Approximate values from a learned model for possibly hypothetical materials (not simulated directly):

1. La2O3-Al2O3-SiO2 glass (molar ratio 40.5:39.6:19.8): an ML model of a learned potential mass per unit volume 4.59 g cm⁻³
2. UB4H16 (Cmcm): ML-r²SCAN static dielectric constant κ 5.92